# Output of a DFT surrogate (not simulated directly)

[ML-r2SCAN and r2SCAN+rVV10] SnMnRb2S4 in I-4: maximum polar LO phonon wavenumber = 366 cm^-1
[ML-PBEsol+U] Fe2CaO3 in Pmmn: maximum polar LO phonon wavenumber = 625 cm^-1
[ML-r2SCAN+rVV10 and r2SCAN] NpScCsS5 in Cmcm: maximum polar LO phonon wavenumber = 405 cm^-1
[ML-r2SCAN and r2SCAN+rVV10] BiCd2CsBr8 in Cc: maximum polar LO phonon wavenumber = 201 cm^-1
[ML-r2SCAN and r2SCAN+rVV10] SrCa7In16O32 in P-43m: maximum polar LO phonon wavenumber = 616 cm^-1
[ML-r²SCAN] In2SiSe in I-42d: maximum polar LO phonon wavenumber = 357 cm^-1
[ML-r2SCAN+rVV10 and r2SCAN] Ag3P2NF10 in Cm: maximum polar LO phonon wavenumber = 1079 cm^-1
[ML-r2SCAN+rVV10 and r2SCAN] Sn5Ga6Zn5N16 in R3: maximum polar LO phonon wavenumber = 720 cm^-1